Task: estimate the ML-HSE06, on the structure from r2SCAN+rVV10 result for ScTiTe2 in No. 166.
Answer: ion-clamped dielectric constant from the HSE06 hybrid functional 12.7

Q: What does ML-HSE06 hybrid DFT give for SbYSe3 in No. 62?
A: The high-frequency relative permittivity is 9.5.

Task: estimate the ML-r2SCAN meta-GGA result for Cs4Cu3AuS14Se2 in No. 1.
Answer: electronic part of the relative permittivity at the r²SCAN level 5.08

Q: What does ML-HSE06 hybrid DFT give for Sr4CuSi4P7 in No. 187?
A: The high-frequency relative permittivity is 8.3.